According to ML-r2SCAN+rVV10, amorphous Al50Mg25Zr16Si9 oxynitride with 34% N (remark: a learned potential made the glass) has a formation energy per atom (E_form) of -2.5 eV/atom.
At the ML-r2SCAN+rVV10 level, glassy Hf-Al-Ti-O (cation ratio Hf:Al:Ti = 58:31:11) (remark: a learned potential made the glass) shows a formation energy per atom (E_form) of -3.5 eV/atom.
According to ML-r2SCAN+rVV10, glassy Si-Zn-Zr-O (cation ratio Si:Zn:Zr = 43:40:17) (remark: a learned potential made the glass) has a formation energy per atom (E_form) of -2.7 eV/atom.
According to ML-r2SCAN+rVV10, glassy indium-germanium-tellurium-sulfur (32 at.% In, 17 at.% Ge, 5 at.% Te and 46 at.% S) (remark: a learned potential made the glass) has a formation energy per atom (E_form) of -0.4 eV/atom.
According to ML-r2SCAN+rVV10, glassy Zn-B-In-O (cation ratio Zn:B:In = 40:34:26) (remark: a learned potential made the glass) has a formation energy per atom (E_form) of -2.0 eV/atom.
According to ML-r2SCAN+rVV10, amorphous C59H17Si16N8 at 2.308 g/cm³ (remark: a learned potential made the glass) has a formation energy per atom (E_form) of 0.2 eV/atom.
According to ML-r2SCAN+rVV10, amorphous Zr65Nb22Hf13 oxide (remark: a learned potential made the glass) has a formation energy per atom (E_form) of -3.5 eV/atom.
At the ML-r2SCAN+rVV10 level, melt-quenched amorphous hafnium-indium-arsenic (67 at.% Hf, 19 at.% In and 14 at.% As) (remark: a learned potential made the glass) shows a formation energy per atom (E_form) of -0.3 eV/atom.
At the ML-r2SCAN level, melt-quenched amorphous gallium-cobalt-aluminum (44 at.% Ga, 44 at.% Co and 12 at.% Al) (remark: a learned potential made the glass) shows a formation energy per atom (E_form) of -0.1 eV/atom.
At the ML-r2SCAN+rVV10 level, amorphous Co89Bi11 oxide (remark: a learned potential made the glass) shows a formation energy per atom (E_form) of -1.5 eV/atom.
According to ML-r2SCAN+rVV10, glassy B26.4Si13.6Y2.6O31N26.4 (remark: a learned potential made the glass) has a formation energy per atom (E_form) of -1.9 eV/atom.
According to ML-r2SCAN+rVV10, glassy gallium-indium-selenium (9 at.% Ga, 5 at.% In and 86 at.% Se) (remark: a learned potential made the glass) has a formation energy per atom (E_form) of -0.1 eV/atom.
At the ML-r2SCAN+rVV10 level, glassy tungsten-tellurium-selenium (6 at.% W, 74 at.% Te and 20 at.% Se) (remark: a learned potential made the glass) shows a formation energy per atom (E_form) of 0.1 eV/atom.
At the ML-r2SCAN+rVV10 level, amorphous Sn57Zn23In20 oxide (remark: a learned potential made the glass) shows a formation energy per atom (E_form) of -1.7 eV/atom.
According to ML-r2SCAN+rVV10, glassy bismuth-tin-tellurium-sulfur (14 at.% Bi, 8 at.% Sn, 26 at.% Te and 52 at.% S) (remark: a learned potential made the glass) has a formation energy per atom (E_form) of -0.1 eV/atom.
At the ML-r2SCAN+rVV10 level, glassy Al20.6Hf10.5Si7.8O49N12.2 (remark: a learned potential made the glass) shows a formation energy per atom (E_form) of -2.9 eV/atom.